Neural-network predictions for known or invented materials (not simulated directly):

InRuZn₂ (space group P4/mmm) was studied in ML-r²SCAN, where its rms Fermi velocity equals 6.11 ×10⁵ m/s.
Rh₃Ga₂Sn (space group P-3m1) was studied in ML-r²SCAN, where its rms Fermi velocity equals 4.85 ×10⁵ m/s.